The following values are all machine-learning estimates of the named functional's results, rather than calculations or measurements. Some random noise has been added.

Result for an extra Ni atom between lattice sites at an interface site in the Mo/Si(110) stack (remark: an idealized interface), estimated DFT (r2SCAN) level, interfacial segregation energy (energy at the preferred interface site, taking the semiconductor interior as zero): about -1.88 eV.
[estimated hybrid DFT (HSE06)] The total complex binding energy (summed formation energies of the neutral constituents minus that of the neutral cluster) for a complex of one vacancy and one As and three Mg on adjoining lattice sites in diamond cubic elemental silicon is 6.5 eV.
For manganese in an interstitial position complexed with a substitutional phosphorus impurity at the germanium site in zincblende GeSi (F-43m, alloy with ordered site occupancy), the pairing energy (energy released on pairing) for neutral defects expected from estimated hybrid DFT (HSE06) is 0.64 eV.
In this work, the association energy (isolated defects minus complex) for neutral pair from neutral constituents for the B(i)–C(i) complex in ZB InP at the estimated hybrid DFT (HSE06) level is 4.0 eV.
Estimated pair binding energy (neutral defects, positive = bound) for the Li_Ge-Li_i associate in zinc-blende SiGe (long-range-ordered alloy) (estimated hybrid DFT (HSE06)): about 1.5 eV.
The estimated DFT (r2SCAN) functional places the segregation energy (best interface site versus semiconductor bulk, negative values favour pile-up) for the TiAl2 (relaxed from COD 1528043)/Si(001) interface with Co at an interstitial site (remark: an idealized interface) at about -2.2 eV.
With estimated DFT (r2SCAN), the work of separation for the Cr(110)/WB(112) (α-MoB structure) stack with B at 0.83 monolayer coverage between the layers (remark: not checked against measurements) is 3.8 J/m².
System: the Se_Si substitutional defect at the plane of contact between Pt2Sn3 (relaxed from COD 1522860) and Si(001) (remark: an idealized interface); functional: estimated DFT (r2SCAN); bulk-to-interface transfer energy (dopant energy at the best interface site minus that in the semiconductor): -2.2 eV.
